Estimated by a model fitted to DFT

With ML-r2SCAN+rVV10, we obtain for P-3c1 Mg4Nb2O9(0001) on Fm-3m LiCl(100) a work of separation of 0.65 J/m².

Calculations on an Au2O3(110)/DyCl3(010) junction with ML-r2SCAN+rVV10 yield a work of separation of 0.92 J/m².